Properties predicted by machine learning for materials that may not exist.

Ba$_{3}$MgIr$_{2}$O$_{9}$ in C2/c, #15, (100)-oriented surface by ML-r2SCAN -> surface energy per unit area 1.0 J/m²
ScInTe$_{3}$ in Pnma, #62 by ML-r2SCAN+rVV10 (remark: without LO-TO splitting) -> highest phonon wavenumber at q = 0 (without LO–TO splitting) 243 cm^-1
Sr$_{2}$PO$_{3}$N in Pnma, #62, $\mathrm{C_{O}}$ center by ML-r2SCAN with HSE06 band edges (remark: further charges may be stable) -> transition level ε(0/1-) measured from the VBM 2.1 eV
LiVF$_{6}$ in P$\bar{1}$, #2, (001)-oriented surface by ML-r2SCAN+U+rVV10 -> VBM depth below vacuum 10.3 eV
Cu$_{2}$CdSnSe$_{2}$S$_{2}$ in C2, #5, $\mathrm{Cl_{i}}$ center, in the growth that favours it most by ML-r2SCAN with HSE06 band edges (remark: further charges may be stable) -> E$_{form}$ (E$_{F}$ at midgap) 2.6 eV
amorphous Ge$_{21}$In$_{19}$Se$_{60}$ by ML-r2SCAN (remark: a learned potential made the glass) -> DC dielectric constant 15
Ba(O$_{2}$)Cl in P$\bar{4}$m2, #115 by ML-r2SCAN+U -> K$_{0}$ 36 GPa
Sr3La4PdO16 in P1 by ML-r2SCAN+U (remark: without LO-TO splitting) -> highest phonon wavenumber at q = 0 (without LO–TO splitting) 872 cm^-1
La2AgIn3 in P3m1 by ML-r2SCAN -> plasma frequency 1.2 eV
AgBiIn4S8 in Aea2 by ML-HSE06 -> predicted energy band gap 1.6 eV
Sr$_{2}$FeWO$_{6}$ in P$\bar{1}$, #2 by ML-HSE06 -> optical permittivity ε$_{opt}$ 4.6
BaGaAlS$_{4}$ in Pna2$_{1}$, #33, temperature: 300 by ML-r2SCAN -> direction-averaged phonon thermal conductivity of the isotopically pure crystal at 300 K from the Boltzmann transport equation with r2SCAN 1.6 W m⁻¹ K⁻¹
NaTaO$_{3}$(010) with an In(101) overlayer by ML-r2SCAN+rVV10 with HSE06 band edges -> electron Schottky barrier 0.3 eV
Zr(HPO$_{4}$)$_{2}$ in I4$_{1}$cd, #110 by ML-r2SCAN -> K$_{0}$ 71 GPa
C12H9Br2NO2S in P-1 by ML-r2SCAN+rVV10 and HSE06 -> optical permittivity ε$_{opt}$ 3.1
FeP$_{12}$RuPt$_{2}$ in P$\bar{1}$, #2 by ML-r2SCAN -> G-modulus 118 GPa